These calculated values have been blurred a little, so none is exact

Task: estimate the approximate r2SCAN meta-GGA result for diffusion of interstitial Cl in rhombohedral LiTaO3 (q = -1) (remark: In r2SCAN another form that isn't compact lies up to 0.3 eV below the one that the barrier counts from).
Answer: E_m (3D) 1.28 eV